Estimated by a model fitted to DFT

Calculations on rhombohedral LaCuO3(11-20) on tetragonal CuAu(110) with ML-r2SCAN+rVV10 yield an interface separation energy of 1.7 J/m².
Calculations on cubic V3Sn(100) on cubic Rb2Se(111) with ML-r2SCAN+rVV10 (remark: this method failed a lab check: work of separation) yield an interface separation energy of 0.8 J/m².
Calculations on Au(111) on LiF(110) (rock salt structure) with ML-r2SCAN+rVV10 (remark: this method failed a lab check: a work of adhesion's change between two substrates) yield a work of interfacial separation per unit area of 0.4 J/m².
With ML-r2SCAN+rVV10, we obtain for cubic LuRh2(111) on orthorhombic V2C(010) an interface separation energy of 4.8 J/m².
Calculations on F-43m TbNiSb(100) on Pnnm RuAs2(101) with ML-r2SCAN+rVV10 yield an interface separation energy of 2.5 J/m².
Calculations on hexagonal ScTe(10-10) on hexagonal NbSi2(10-11) with ML-r2SCAN+rVV10 yield an interface separation energy of 1.1 J/m².
Calculations on Cd(0001) on a MoO2(100) (tugarinovite type) substrate with ML-r2SCAN+rVV10 (remark: this method has passed no lab check, and failed one on pairs that react) yield a work of interfacial separation per unit area of 0.7 J/m².
With ML-r2SCAN+rVV10, we obtain for cubic VIr3(111) on trigonal SiO2(01-11) (remark: this method failed a lab check: work of separation) an interface separation energy of 2 J/m².
With ML-r2SCAN+rVV10, we obtain for cubic Ni(111) on monoclinic Cu6Sn5(110) an interface separation energy of 2.8 J/m².
With ML-r2SCAN+rVV10, we obtain for hexagonal Tl(10-10) on tetragonal SrBr2(110) (remark: this method failed a lab check: work of separation) an interface separation energy of 0.3 J/m².
Calculations on Sr(111) on a NbB(010) (CrB type) substrate with ML-r2SCAN+rVV10 (remark: this method has passed no lab check, and failed one on pairs that react) yield a work of interfacial separation per unit area of 1.7 J/m².
Calculations on Pm-3m SrMg(100) on Fm-3m KBr(100) with ML-r2SCAN+rVV10 (remark: this method failed a lab check: work of separation) yield an interface separation energy of 0.2 J/m².
Calculations on orthorhombic NiGe(001) on orthorhombic K2PtS2(011) with ML-r2SCAN+rVV10 (remark: this method failed a lab check: work of separation) yield an interface separation energy of 0.7 J/m².
Calculations on Pb(111) on ScN(001) (rock salt structure) with ML-r2SCAN+rVV10 (remark: this method failed its lab check) yield a work of interfacial separation per unit area of 0.6 J/m².
With ML-r2SCAN+rVV10, we obtain for hexagonal Ti(0001) on cubic GaP(100) (remark: this method failed a lab check: work of separation) an interface separation energy of 3.6 J/m².
Calculations on Cmcm Hf3AlN(021) on Pm-3m ScPt3(110) with ML-r2SCAN+rVV10 yield an interface separation energy of 5.2 J/m².
With ML-r2SCAN+rVV10, we obtain for orthorhombic BaPd(010) on monoclinic ZrTe3(001) an interface separation energy of 1.1 J/m².
Calculations on hexagonal NiAs(10-10) on cubic Ca2Ta2O7(110) with ML-r2SCAN+rVV10 (remark: this method failed a lab check: work of separation) yield an interface separation energy of 0.5 J/m².
With ML-r2SCAN+rVV10, we obtain for cubic Mo3Ge(100) on rhombohedral MgCN2(01-12) (remark: this method failed a lab check: work of separation) an interface separation energy of 1.3 J/m².
Calculations on P63/mmc Zr(0001) on Fm-3m KH(100) with ML-r2SCAN+rVV10 (remark: this method failed a lab check: work of separation) yield an interface separation energy of 0.8 J/m².
With ML-r2SCAN+rVV10, we obtain for hexagonal MgB2(10-11) on cubic HfMo2(110) an interface separation energy of 4 J/m².
With ML-r2SCAN+rVV10, we obtain for tetragonal BaMoO4(101) on cubic Cu3VS4(100) an interface separation energy of 0.7 J/m².
Calculations on cubic LiF(100) on cubic ScPtSb(100) with ML-r2SCAN+rVV10 yield an interface separation energy of 0.4 J/m².
Calculations on Cd(0001) on a Sr-terminated SrZrO3(101) (orthorhombic perovskite type) substrate with ML-r2SCAN+rVV10 (remark: this method failed a lab check: a work of adhesion's change between two substrates) yield a work of interfacial separation per unit area of 0.7 J/m².